Properties predicted by machine learning (not calculations)

ML-r2SCAN+rVV10 run on Bi₄Te₃O₃ (R3m) finished: shear wave velocity = 1.52 km s⁻¹
ML-r²SCAN run on VNi2 (C2/m) finished: shear wave velocity = 3.26 km s⁻¹
ML-r²SCAN run on CoZn₂Ge (P6₃/mmc) finished: shear wave velocity = 2.79 km s⁻¹
ML-r²SCAN run on Ti2AlSi2 (P4/mbm) finished: shear wave velocity = 4.85 km s⁻¹
ML-r²SCAN run on BaAg4SbP (R-3m) finished: shear wave velocity = 1.59 km s⁻¹
ML-r²SCAN run on Sc₂Ti₁₁Zn₂Ga₉Ni₁₂ (R3̄m) finished: shear wave velocity = 3.30 km s⁻¹
ML-r²SCAN run on Al5Mg4Pt4 (Pmm2) finished: shear wave velocity = 2.27 km s⁻¹
ML-r²SCAN run on ScVMn₄ (F4̄3m) finished: shear wave velocity = 3.34 km s⁻¹
ML-r²SCAN run on Ca₃AgAu₂In₃ (P6̄2m) finished: shear wave velocity = 1.77 km s⁻¹
ML-r²SCAN run on Sr₅In₂N₄ (Cmce) finished: shear wave velocity = 2.70 km s⁻¹
ML-r²SCAN run on Sc₃GaAl₁₂ (P4/mmm) finished: shear wave velocity = 4.18 km s⁻¹
ML-r²SCAN run on ZrNb₄Mo (C2/m) finished: shear wave velocity = 1.86 km s⁻¹
ML-r²SCAN run on Ca₆La₉Y₃ZrS₂₄ (C2/m) finished: shear wave velocity = 2.89 km s⁻¹
ML-r²SCAN run on Ru₂TcSn (Fm3̄m) finished: shear wave velocity = 3.11 km s⁻¹
ML-r²SCAN run on RhPd₄Si (C2/m) finished: shear wave velocity = 2.17 km s⁻¹
ML-r²SCAN run on Ni₆CuZn₂ (C2/m) finished: shear wave velocity = 2.89 km s⁻¹
ML-r²SCAN run on Pt₄AgGa₅ (P4/mmm) finished: shear wave velocity = 1.36 km s⁻¹
ML-r²SCAN run on Lu3Si2O7Cl3 (P21) finished: shear wave velocity = 2.84 km s⁻¹
ML-r²SCAN run on Ba₆Hf₅TiO₁₈ (C2/m) finished: shear wave velocity = 3.68 km s⁻¹
ML-r²SCAN run on LaMgPtAl (Amm2) finished: shear wave velocity = 2.20 km s⁻¹
ML-r²SCAN run on Ca2ZnAl7 (P-4m2) finished: shear wave velocity = 3.56 km s⁻¹
ML-r²SCAN run on Mg5Pd6Zn (Immm) finished: shear wave velocity = 2.22 km s⁻¹
ML-r²SCAN run on Zr₅PtAg₄ (P4/mmm) finished: shear wave velocity = 1.95 km s⁻¹
ML-r2SCAN+rVV10 run on LaS₂F (Pm) finished: shear wave velocity = 2.23 km s⁻¹